Output of a DFT surrogate for known or invented materials.

## rhombohedral Bi6SeO12 in R-3, rhombohedral
ML-r2SCAN results
conduction-band density-of-states effective mass: 2.3 m_e

## monoclinic NH4VCrP2O8(OH) in P2_1/c, monoclinic
ML-r²SCAN+U results
conduction-band density-of-states effective mass: 10 m_e

## tetragonal BeY2S4 in I4_122, tetragonal
ML-r2SCAN results
conduction-band density-of-states effective mass: 0.6 m_e

## rhombohedral CaMgPCl in R-3m, rhombohedral
ML-r²SCAN+rVV10 results
conduction-band density-of-states effective mass: 1.5 m_e

## rhombohedral CsAuH2 in R-3m, rhombohedral
ML-r²SCAN+rVV10 results
conduction-band density-of-states effective mass: 1.3 m_e

## Y3AuSe6 in P-1
ML-r2SCAN results
conduction-band density-of-states effective mass: 1.4 m_e

## rhombohedral CoIn2CO6 in R3, rhombohedral
ML-r²SCAN+U results
conduction-band density-of-states effective mass: 0.4 m_e

## triclinic Si13H12S2 in P-1, triclinic
ML-r²SCAN+rVV10 results
conduction-band density-of-states effective mass: 2.0 m_e

## CeN3F in C2/m
ML-r²SCAN+rVV10 results
conduction-band density-of-states effective mass: 19 m_e

## monoclinic KMg3Zn(AsO4)3 in C2/c, monoclinic
ML-r2SCAN results
conduction-band density-of-states effective mass: 0.4 m_e

## orthorhombic CsPrHgTe3 in Cmcm, orthorhombic
ML-r²SCAN+rVV10 results
conduction-band density-of-states effective mass: 0.3 m_e

## tetragonal ZnBr2O4 in I4_1/a, tetragonal
ML-r2SCAN results
conduction-band density-of-states effective mass: 2.2 m_e

## triclinic USe4O in P-1, triclinic
ML-r²SCAN+rVV10 results
conduction-band density-of-states effective mass: 6 m_e

## CsLi3Ge4 in P-43m
ML-r2SCAN results
conduction-band density-of-states effective mass: 1.5 m_e

## hexagonal magnesium metasilicate (MgSiO3) in P6_3/mmc, hexagonal
ML-r2SCAN results
conduction-band density-of-states effective mass: 0.4 m_e

## orthorhombic La2WSiO8 in Pbam, orthorhombic
ML-r2SCAN results
conduction-band density-of-states effective mass: 5 m_e

## MgSi(BO3)2 in P1
ML-r²SCAN+U results
conduction-band density-of-states effective mass: 0.6 m_e

## rhombohedral Ni2BRuO6 in R-3, rhombohedral
ML-r²SCAN+U results
conduction-band density-of-states effective mass: 6 m_e

## triclinic Ca6La3TiGeTe3O21 in P-1, triclinic
ML-r²SCAN+U results
conduction-band density-of-states effective mass: 3 m_e

## triclinic ZrSn4(PO4)6 in P-1, triclinic
ML-r2SCAN results
conduction-band density-of-states effective mass: 1.0 m_e

## rhombohedral Sc3RhS6 in R3, rhombohedral
ML-r²SCAN+rVV10 results
conduction-band density-of-states effective mass: 3 m_e

## Co3Al2Si3O12 in Ia-3d
ML-r²SCAN+U results
conduction-band density-of-states effective mass: 15 m_e

## rhombohedral Fr2KYbF6 in R-3, rhombohedral
ML-r2SCAN results
conduction-band density-of-states effective mass: 22 m_e

## K3Sc2InS6 in C2/m
ML-r²SCAN+rVV10 results
conduction-band density-of-states effective mass: 1.7 m_e